Approximate values from a learned model for materials that may not exist (not simulated directly):

formula & symmetry & theory & stiffness matrix element C$_{44}$ [GPa] \\
\hline
ScNi$_{2}$AsSb & P4/nmm & ML-r2SCAN meta-GGA & 37 \\
Sc6TlGeTe8 & P4mm & ML-r2SCAN meta-GGA & 19 \\
B$_{2}$Zn$_{4}$InAl$_{3}$ & P$\bar{4}$m2 & ML-r2SCAN meta-GGA & 37 \\
Ni2TiFeSb2O2 & P-4m2 & ML-r2SCAN meta-GGA & 25 \\
Fr2Cs2MgCdPb2 & C2/m & ML-r2SCAN meta-GGA & 5 \\
OS2 & C2 & ML-r2SCAN+rVV10 and r2SCAN & 9 \\
HfNb$_{4}$B$_{3}$Rh$_{2}$ & I4/mmm & ML-r2SCAN meta-GGA & 117 \\
La$_{3}$Cu$_{2}$(CZn)$_{2}$Zn & I4/mmm & ML-r2SCAN meta-GGA & 26 \\
BaIr$_{4}$B$_{4}$ & P4$_{2}$/n & ML-r2SCAN meta-GGA & 98 \\
Be$_{11}$V$_{6}$O$_{26}$ & P$\bar{1}$ & ML-r2SCAN meta-GGA & 66 \\
Ba$_{8}$Rh$_{5}$Ag & I$\bar{4}$ & ML-r2SCAN meta-GGA & 9 \\
Ni4In3Pt & Pmm2 & ML-r2SCAN meta-GGA & 63 \\
ZnNiW$_{2}$O$_{8}$ & P$\bar{4}$2$_{1}$c & ML-r2SCAN+U & 67 \\
Pd6AuCe & P4/mmm, tetragonal & ML-r2SCAN meta-GGA & 59 \\
Sc$_{3}$RuTiAl$_{2}$Ge$_{2}$ & Amm2 & ML-r2SCAN meta-GGA & 86 \\
FeCoPd6 & P4/mmm & ML-r2SCAN meta-GGA & 94 \\
Th$_{12}$Al$_{6}$Sb & Im$\bar{3}$ & ML-r2SCAN meta-GGA & 31 \\
BaCaW$_{2}$O$_{8}$ & I$\bar{4}$m2 & ML-r2SCAN meta-GGA & 14 \\
Be$_{2}$CoB$_{2}$ & Cmmm & ML-r2SCAN meta-GGA & 131 \\
CaIn$_{2}$C & P$\bar{3}$m1 & ML-r2SCAN+rVV10 & 18 \\
MgAl$_{4}$O$_{7}$ & C2/c & ML-r2SCAN meta-GGA & 68 \\
FeInGa$_{2}$ & Cmcm & ML-r2SCAN meta-GGA & 45 \\
MgIn2 & I4/mmm & ML-r2SCAN meta-GGA & 9 \\
Ba2V3(SeO3)6 & P21/c & ML-r2SCAN+U & 28 \\
Sr$_{2}$Ag$_{3}$Al & Cm & ML-r2SCAN meta-GGA & 19 \\
BaSb2As & C2 & ML-r2SCAN+rVV10 & 17 \\
MnRu$_{6}$Al & P4/mmm & ML-r2SCAN meta-GGA & 160 \\
NaHgIn$_{2}$(PO$_{4}$)$_{3}$ & C2/c & ML-r2SCAN meta-GGA & 40 \\
strontium aluminate & P6$_{1}$22 & ML-r2SCAN meta-GGA & 49 \\
ZrSc$_{2}$Al$_{6}$RuPt$_{9}$ & P$\bar{1}$ & ML-r2SCAN meta-GGA & 81 \\
ZnBe3Se4 & R3m & ML-r2SCAN meta-GGA & 42 \\
BaCaMg$_{17}$ & R3m & ML-r2SCAN meta-GGA & 22 \\